Surrogate-model predictions

ML-r2SCAN+rVV10 gives ScPt (110)/GaAs (110) (remark: this method failed a lab check: work of separation) a work of separation of 1.88 J/m².

ML-r2SCAN+rVV10 predicts that CdSnAs2 (110)/BaSe3 (100) has a work of separation of 0.57 J/m².

ML-r2SCAN+rVV10 gives IrGe (001)/FeSn (10-10) a work of separation of 2.45 J/m².

ML-r2SCAN+rVV10 gives R-3m RbLaO2(0001) on Pnma SrH2(001) a work of separation of 0.29 J/m².

ML-r2SCAN+rVV10 gives YTaO4 (010)/hexagonal CdS (10-10) a work of separation of 0.61 J/m².

ML-r2SCAN+rVV10 predicts that cubic SrZrO3 (100)/Ba3V2O8 (0001) has a work of separation of 0.72 J/m².

ML-r2SCAN+rVV10 gives Ni (111)/In (001) a work of separation of 2.47 J/m².

ML-r2SCAN+rVV10 gives CaIn2P2 (0001)/AgInS2 (101) a work of separation of 1.4 J/m².

ML-r2SCAN+rVV10 gives Ti3O (0001)/Ni3C (01-12) a work of separation of 5.29 J/m².

ML-r2SCAN+rVV10 gives V2C (111)/BaAg5 (10-10) a work of separation of 2.36 J/m².

ML-r2SCAN+rVV10 predicts that PbTe (110)/CaPtO3 (110) has a work of separation of 1.13 J/m².

ML-r2SCAN+rVV10 gives YCo5 (10-10)/tetragonal BaTiO3 (100) (remark: this method failed a lab check: work of separation) a work of separation of 2.4 J/m².

ML-r2SCAN+rVV10 predicts that Fd-3m PrPt2(111) on Pm-3m ScRh3(111) has a work of separation of 3.8 J/m².

ML-r2SCAN+rVV10 predicts that VTc (100)/β-Co (110) has a work of separation of 4.87 J/m².

ML-r2SCAN+rVV10 predicts that WB (001)/Pd3S (111) has a work of separation of 3.67 J/m².

ML-r2SCAN+rVV10 gives NiSb2 (010)/LuMg (100) a work of separation of 2.44 J/m².